Ba2YAsO6 in I4/m, no. 87
functional: ML-r²SCAN
m*_DOS (electrons): 0.74 mₑ

C6H14AgClW2O4 in P21/m
functional: ML-r2SCAN+rVV10
m*_DOS (electrons): 9.9 mₑ

Ba3TaN3Cl2 in P63cm, no. 185
functional: ML-r²SCAN
m*_DOS (electrons): 1.58 mₑ

Pb2Br3F in C2/m, no. 12
functional: ML-r2SCAN+rVV10
m*_DOS (electrons): 0.78 mₑ

ZnInSbTe3S in P1, no. 1
functional: ML-r2SCAN+rVV10
m*_DOS (electrons): 0.64 mₑ

KNaLiAlH6 in P3m1
functional: ML-r²SCAN
m*_DOS (electrons): 0.52 mₑ

NdAgW2O8 in P21212, no. 18
functional: ML-r²SCAN
m*_DOS (electrons): 3.8 mₑ

AgHg2AlS4 in I-42m, no. 121
functional: ML-r²SCAN
m*_DOS (electrons): 0.135 mₑ

PbSb6S10 in C2/m, no. 12
functional: ML-r2SCAN+rVV10
m*_DOS (electrons): 0.70 mₑ

In4MgSi3O13 in P63, no. 173
functional: ML-r²SCAN
m*_DOS (electrons): 0.35 mₑ

W2O2(PO4)(P2O7) in Cc, no. 9
functional: ML-r2SCAN+U
m*_DOS (electrons): 5.7 mₑ

Tl4CsF4 in I4/m, no. 87
functional: ML-r2SCAN+rVV10
m*_DOS (electrons): 1.50 mₑ

LiWO(P2O7) in P212121, no. 19
functional: ML-r2SCAN+U
m*_DOS (electrons): 8.6 mₑ

SrGaSiH in P3m1, no. 156
functional: ML-r²SCAN
m*_DOS (electrons): 1.20 mₑ

GdZn2Ag2B3Se9 in C2/m, no. 12
functional: ML-r2SCAN+rVV10
m*_DOS (electrons): 4.0 mₑ

BaSrNiO3 in C2/m, no. 12
functional: ML-r²SCAN
m*_DOS (electrons): 3.3 mₑ

C10H10N4AcSn4 in P21, no. 4
functional: ML-r2SCAN+rVV10
m*_DOS (electrons): 3.2 mₑ

Th2AsON in I-4m2, no. 119
functional: ML-r2SCAN+rVV10
m*_DOS (electrons): 0.74 mₑ

Sr2P7I in P213, no. 198
functional: ML-r2SCAN+rVV10
m*_DOS (electrons): 5.9 mₑ

CdTiN2 in Pna21
functional: ML-r²SCAN
m*_DOS (electrons): 0.82 mₑ

Ba2(CN2)ICl in Cm, no. 8
functional: ML-r2SCAN+rVV10
m*_DOS (electrons): 0.78 mₑ

CsAgIn2Br8 in P-3
functional: ML-r2SCAN+rVV10
m*_DOS (electrons): 0.37 mₑ

C15H8BrNO2 in P-1, no. 2
functional: ML-r2SCAN+rVV10
m*_DOS (electrons): 6.7 mₑ

K2Pt3S4 in Fmmm, no. 69
functional: ML-r2SCAN+rVV10
m*_DOS (electrons): 1.74 mₑ

K4InBi3O8 in Pbam, no. 55
functional: ML-r²SCAN
m*_DOS (electrons): 0.93 mₑ

CsPbCoI5 in C2/c, no. 15
functional: ML-r2SCAN+U+rVV10
m*_DOS (electrons): 6.5 mₑ

Li2TlInS4 in I-4m2
functional: ML-r2SCAN+rVV10
m*_DOS (electrons): 0.28 mₑ

C11H21AgCl4N2 in Cmc21
functional: ML-r2SCAN+rVV10
m*_DOS (electrons): 2.60 mₑ

PaSrO4F in C2/m, no. 12
functional: ML-r²SCAN
m*_DOS (electrons): 19.4 mₑ

Hf2(VO4)2(SeO4) in Cc
functional: ML-r²SCAN
m*_DOS (electrons): 5.7 mₑ

Tl2CaAsF6 in P-1
functional: ML-r2SCAN+U
m*_DOS (electrons): 1.76 mₑ

MgTiMnAl3O10 in P1
functional: ML-r2SCAN+U
m*_DOS (electrons): 9.7 mₑ